Estimates, from a fitted model

CsRb₃Cr₃CdO₁₂ possesses an ML-estimated C_11 of 48.6 gigapascals.
The ML-estimated C11 of NiMoPd2 is roughly 307 GPa.